Values estimated by a neural network for known or invented materials

Dilute-limit Sb incorporation in alpha-tantalum was studied in ML-DFT (r2SCAN), where its heat of solution from its element equals -0.46 eV.